Task: estimate the ML-HSE06+SOC result for the InxAl1−xAs (x = 0.125)/InxAl1−xAs (x = 0.75) interface on GaAs0.5Sb0.5(001) (remark: this method failed a lab check).
Answer: valence band lineup (first layer measured from the second layer) -0.3 eV

Q: What does ML-r2SCAN+rVV10, without spin-orbit coupling, over all directions give for Rb2KSbSe4 (I-42m, no. 121)?
A: The electron effective mass m* is 0.7 m_e.

Task: estimate the ML-HSE06+SOC result for the InxGa1−xAs (x = 0.625)/In0.75Ga0.25As0.875P0.125 interface on InP(001) (remark: this method failed a lab check).
Answer: conduction band lineup (second layer measured from the first layer) 0.0 eV

Q: What does an ML model of the study of a defect (r2SCAN, against HSE06's band edges, with one trapped carrier's self-interaction removed) give for a platinum interstitial defect (Pt_i) in C8H7N3 (P21/c, no. 14) (remark: further charges may be stable)?
A: The defect formation enthalpy at mid-gap EF under the growth conditions most favourable to the defect is 3.5 eV.

Task: estimate the ML-r2SCAN result for HgAlBS4 (I-4, no. 82).
Answer: r2SCAN-calculated ε_inf 6.0

Task: estimate the ML-r2SCAN result for a Ga3Nb gate on a-ZrO2 (remark: a learned potential made the glass; this method failed a lab check).
Answer: effective work function of the metal on the dielectric 4.0 eV

Q: What does ML-r2SCAN+rVV10 give for Ac2Ce2O7 (Fd-3m, no. 227)?
A: The low-frequency dielectric constant is 24.

Q: What does ML-r2SCAN+rVV10 give for amorphous Ta79Si13Fe8 oxide (remark: a learned potential made the glass)?
A: The dens. is 6.7 g cm⁻³.

Task: estimate the ML-r2SCAN result for a NbPt gate on a-ZrO2 (remark: a learned potential made the glass; this method failed a lab check).
Answer: effective work function of the metal on the dielectric 4.1 eV

Task: estimate the ML-r2SCAN result for the (112) surface of KCaAg8Au2 (Pmmm).
Answer: work function Φ 3.6 eV

Task: estimate the ML-r2SCAN+U result for BaMgFe3C4S2O20 (P-1).
Answer: shear elastic modulus 34 GPa

Q: What does an ML model of a dielectric-dependent hybrid+SOC give for the β-AlxIn1−xGaO3 (x = 0.75)/β-(AlxGa1−x)2O3 (x = 0.75) interface on β-Al0.75Ga1.25O3(−201) (remark: this method failed a lab check)?
A: The valence band lineup (first layer measured from the second layer) is 0.5 eV.

Q: What does ML-r2SCAN give for Ba2GaPrO5 (Ima2, no. 46)?
A: The low-frequency dielectric constant is 20.

Q: What does ML-PBEsol give for CuPdAsS2 (Cmc21, no. 36)?
A: The shear elastic modulus is 38 GPa.

Task: estimate the ML-r2SCAN result for a (0001) slab of SbMg2 (P63/mmc, no. 194).
Answer: work function Φ 3.2 eV

Q: What does an ML model of the study of a defect (r2SCAN, against HSE06's band edges) give for a hydrogen interstitial defect (H_i) in Ba2AcZr3AsO8 (Pmma, no. 51) (remark: further charges may be stable)?
A: The defect formation enthalpy at mid-gap EF under the growth conditions most favourable to the defect is 1.1 eV.